# A fitted model's guesses

ML-r2SCAN gives monoclinic Sc<sub>4</sub>MnSb<sub>3</sub>As<sub>9</sub>W<sub>3</sub> (Cc) an electrical resistivity at 300 K of 89 uOhm cm.
ML-r2SCAN predicts that monoclinic strontium copper ruthenium oxide SrCuRuO<sub>5</sub> (C2/c) has an electrical resistivity at 300 K of 108 uOhm cm.
ML-PBEsol gives RbAg3Au2 (P6/mmm) an electrical resistivity at 300 K of 7.7 uOhm cm.
ML-r2SCAN predicts that orthorhombic intermetallic YRhPtAu (Pmmm) has an electrical resistivity at 300 K of 13.1 uOhm cm.
ML-PBEsol gives rhombohedral Hf<sub>4</sub>Zr<sub>4</sub>Ge<sub>3</sub>As<sub>3</sub> (R-3m) an electrical resistivity at 300 K of 33.3 uOhm cm.
ML-r2SCAN gives Ca8Al3Ga (P-62m) an electrical resistivity at 300 K of 83 uOhm cm.
ML-r2SCAN predicts that tetragonal scandium titanium carbide Sc<sub>9</sub>Ti<sub>4</sub>C<sub>5</sub> (I4mm) has an electrical resistivity at 300 K of 94 uOhm cm.
ML-r2SCAN gives tetragonal intermetallic La<sub>2</sub>MgCu<sub>2</sub> (P4/mbm) an electrical resistivity at 300 K of 84 uOhm cm.
ML-r2SCAN predicts that tetragonal Cu<sub>9</sub>Sb<sub>2</sub>Se<sub>13</sub> (I-42d) has an electrical resistivity at 300 K of 80 uOhm cm.
ML-PBEsol gives orthorhombic intermetallic Ca<sub>2</sub>Cu<sub>2</sub>Sn (Immm) an electrical resistivity at 300 K of 23.8 uOhm cm.
ML-PBEsol with spin–orbit coupling predicts that MoAlSi (I4mm) has an electrical resistivity at 300 K of 25.8 uOhm cm.
ML-r2SCAN gives tetragonal intermetallic Nb<sub>3</sub>In<sub>4</sub>Rh<sub>3</sub> (P-4m2) an electrical resistivity at 300 K of 93 uOhm cm.
ML-PBEsol predicts that hexagonal manganese germanide Mn<sub>3</sub>Ge (P6<sub>3</sub>/mmc) has an electrical resistivity at 300 K of 69 uOhm cm.
ML-r2SCAN gives Y2C2Te (C2/c) an electrical resistivity at 300 K of 74 uOhm cm.
ML-r2SCAN gives monoclinic Y<sub>8</sub>GeSi<sub>7</sub> (C2) an electrical resistivity at 300 K of 59 uOhm cm.
ML-r2SCAN predicts that hexagonal strontium nickel phosphide SrNiP (P6<sub>3</sub>/mmc) has an electrical resistivity at 300 K of 25.7 uOhm cm.